Surrogate-model predictions

compound  theory  remark  W_sep [J/m^2]
YZn(100)/Cr3C(001) interface  ML-r2SCAN+rVV10  -  3.82
TiAl3(101)/Zr2Si(211) interface  ML-r2SCAN+rVV10  -  3.22
P42/mnm CrO2(100) on P42/mnm IrO2(110)  ML-r2SCAN+rVV10  -  1.91
Zr-terminated SrZrO3(101) (orthorhombic perovskite structure)–Be(0001) interface  ML-r2SCAN+rVV10  this method failed a lab check: a work of adhesion's change between two substrates  1.32
Pm-3m BaNbO3(100) on Fm-3m NaCl(100)  ML-r2SCAN+rVV10  this method failed a lab check: work of separation  1.15
Al5C3N(0001)/LuPO4(110) interface  ML-r2SCAN+rVV10  -  1
SrMoO3(110) (cubic perovskite structure)–Mo(110) interface  ML-r2SCAN+rVV10  this method has passed no lab check, and failed one on pairs that react  2.9
ScSe(100)/YGe(001) interface  ML-r2SCAN+rVV10  -  1
Pmmn Cu3Ge(001) on Fd-3m C(111)  ML-r2SCAN+rVV10  this method failed a lab check: work of separation  4.13
Fd-3m LaMg2(110) on P4/mmm FePt(001)  ML-r2SCAN+rVV10  -  3.41
Pnma Ir3Si4(100) on Cmcm ZrSi2(021)  ML-r2SCAN+rVV10  -  2.74
VB(111) (CrB structure)–Y(0001) interface  ML-r2SCAN+rVV10  this method has passed no lab check, and failed one on pairs that react  3.52
HfN(100)/Zr(10-10) interface  ML-r2SCAN+rVV10  -  2.9
HfC(100)/Th3N4(0001) interface  ML-r2SCAN+rVV10  this method failed a lab check: work of separation  1.72
NbTe4(100)/Nb6C5(11-1) interface  ML-r2SCAN+rVV10  -  2
Sr3As4(110)/Na3AgO2(110) interface  ML-r2SCAN+rVV10  -  1.13